Neural-network predictions for materials that may not exist (not first-principles results).

We ran ML-r2SCAN+rVV10 on bilayer ScCl3 (remark: this method failed a lab check) and found that its separation energy per unit area is 0.162 J/m2. We ran ML-r2SCAN on Bi₁₃Sb₂ (space group P3̄m1, No. 164) and found that its resistivity ρ at 300 K is 88 μΩ·cm.